# Predictions of a model fitted to DFT for known or invented materials

Calculations on a Mg-on-In substitution in tetragonal niobium cobalt indium antimonide (Nb₂Co₂InSb) (I-42d, no. 122) with ML-DD-RSH-CAM (remark: further charges may be stable) yield a transition level ε(−/0) measured from the VBM of 0.00 eV.
With ML-HSE06, we obtain for Ba vacancy in BaMg2As2 (P-3m1) (remark: further charges may be stable) a transition level ε(−/0) measured from the VBM of 0.09 eV.